La$_2$Po$_6$ScY (Cmcm), Co-on-La substitution (Co$_{\mathrm{La}}$) | ML-HSE06 (remark: further charges may be stable) | acceptor ionization energy (-1/0): 0.0 eV